Learned estimates of DFT results for known or invented materials (not simulated directly):

[ML-r2SCAN] Al2Ni6Bi5 in Pmmn: elastic shear modulus = 24.3 GPa
[ML-r2SCAN] crystalline Ir3Au/a-Al2O3, with 2 interfacial O atoms per nm² (remark: a learned potential made the glass): rigid work of separation = 1.40 J/m2